Formula  Space group  Case  Theory  Remark  Result
GaInSn2O6  C2/c, monoclinic  -  ML-r2SCAN shifted to the HSE06 gap  -  optical birefringence at 589 nm 0.28
Y2Co4O9  C2  -  ML-r2SCAN shifted to the HSE06 gap  -  long-wavelength Δn 0.128
PbSnAg2S4  Pmn2_1, orthorhombic  -  ML-r2SCAN meta-GGA  -  me*[001] 0.65 mₑ
Cd2GeO4  Fddd  -  ML-r2SCAN, of the electrons alone, at long wavelengths  -  n 2.01
Bi2LaO4Cl  P4/mmm, tetragonal  -  ML-r2SCAN meta-GGA  -  estimated E_gap with SO coupling 1.47 eV
Pt3Ti7O20  Cmmm, orthorhombic  -  ML-HSE06 hybrid DFT  -  clamped-ion polarisability 48.2 Å³ per formula unit
Fm-3m ZrN(100) deposited on Fm-3m Au(111)  -  -  ML-r2SCAN+rVV10  -  contact potential across the interface -3.06 eV
AgGdTe2O8  C2/m, monoclinic  -  ML-r2SCAN meta-GGA  -  minimum lattice thermal conductivity κ_min 0.744 W m-1 K-1
LuWO4  P2/c  -  ML-r2SCAN+U  -  E_ZPE 66.7 meV atom⁻¹
SrHfP2O8  C2/m, monoclinic  -  ML-r2SCAN + SOC  -  spin-splitting coefficient αCB 0.0000 eV Å
CaH2P2O7 (calcium acid pyrophosphate)  C2/c, monoclinic  N substitutional on O (N(O)), in the growth that favours it most  ML-r2SCAN with HSE06 band edges  further charges may be stable  formation energy E_f of the defect with charge 0 for a Fermi level at the top of the valence band 3.49 eV
RuHg2NbSr2Ba2  C2/m, monoclinic  -  ML-r2SCAN meta-GGA  -  volume 34.8 Å³ per atom